Output of a DFT surrogate for known or invented materials.

- amorphous Hf36Al26La23Ti15 oxide: ML-r²SCAN+rVV10 (remark: a learned potential made the glass) Young's modulus of elasticity 119 GPa
- a-Ca0.43Si0.34B0.14Al0.09O0.639N0.544: ML-r²SCAN+rVV10 (remark: a learned potential made the glass) Young's modulus of elasticity 96 GPa
- Ti62W25Zr13 metallic glass (at.%): ML-r2SCAN meta-GGA (remark: a learned potential made the glass; the modulus is about 15% above a fully relaxed glass's) Young's modulus of elasticity 95 GPa
- a-(SiO2)0.79(HfO2)0.21: ML-r²SCAN+rVV10 (remark: a learned potential made the glass) Young's modulus of elasticity 70 GPa